Neural-network predictions for materials that may not exist

When tetragonal Si₄₀C₃₉ [#82] is calculated with ML-DFT-r2SCAN, the bulk modulus is 224 GPa.
When trigonal PdMg₆B₂ [#157] is calculated with ML-DFT-PBEsol, the bulk modulus is 62 GPa.
When orthorhombic Cu₂PtZr₃ [#65] is calculated with ML-DFT-r2SCAN, the bulk modulus is 141 GPa.
We ran ML-DFT-r2SCAN on hexagonal Ti₄ZrHfCa₂N₈ [#174] and found that its bulk modulus is 216 GPa.
When Ba2LaAl2Si2 [I4mm] is calculated with ML-DFT-r2SCAN, the bulk modulus is 41 GPa.
We ran ML-DFT-r2SCAN on triclinic Fe₃In₈MnMg₁₂Y₁₂ [#2] and found that its bulk modulus is 54 GPa.
When cubic In₂Ni [#225] is calculated with ML-DFT-r2SCAN, the bulk modulus is 92 GPa.
We ran ML-DFT-r2SCAN on monoclinic Sn₂Ga₂Mg₉Y₅ [#6] and found that its bulk modulus is 53 GPa.
We ran ML-r2SCAN+rVV10 on orthorhombic MgCs₂GeSe₄ [#70] and found that its bulk modulus is 16 GPa.
We ran ML-DFT-r2SCAN on monoclinic NbEu₂CaO₆ [#14] and found that its bulk modulus is 139 GPa.
We ran ML-DFT-r2SCAN on monoclinic Nb₈Ti₇GeTe₃₂ [#8] and found that its bulk modulus is 23 GPa.
We ran ML-r2SCAN+U on Lu3BiAsRu9O30 [P-1] and found that its bulk modulus is 144 GPa.
We ran ML-DFT-r2SCAN on SrGe2As2 [P42mc] and found that its bulk modulus is 50 GPa.
When rhombohedral LiNaRbAs [#160] is calculated with ML-DFT-r2SCAN, the bulk modulus is 18 GPa.
We ran ML-DFT-PBEsol on tetragonal ZrNaSe₂ [#141] and found that its bulk modulus is 64 GPa.
When tetragonal Cr₂₁Mg₆LaSi₂Ge₃ [#123] is calculated with ML-DFT-r2SCAN, the bulk modulus is 75 GPa.
We ran ML-DFT (LDA) on rhombohedral Co₄In₆Mg₁₀O₅ [#166] and found that its bulk modulus is 104 GPa.
When cubic RhNi₂Zn₁₂Al₃ [#216] is calculated with ML-DFT-r2SCAN, the bulk modulus is 120 GPa.
When orthorhombic VBi₂CsO₆ [#29] is calculated with ML-r2SCAN+rVV10, the bulk modulus is 36 GPa.
We ran ML-r2SCAN+rVV10 on Tl2SbSe3 [C2/m] and found that its bulk modulus is 37 GPa.
We ran ML-r2SCAN+rVV10 on triclinic C₁₇H₁₆N₂O₄ [#2] and found that its bulk modulus is 14 GPa.
When rhombohedral ThP₂ [#166] is calculated with ML-DFT-r2SCAN, the bulk modulus is 90 GPa.
When tetragonal Pd₃Rh₂Au [#123] is calculated with ML-DFT-r2SCAN, the bulk modulus is 191 GPa.
When trigonal Cd₄Mg₃CaO₈ [#147] is calculated with ML-DFT-r2SCAN, the bulk modulus is 144 GPa.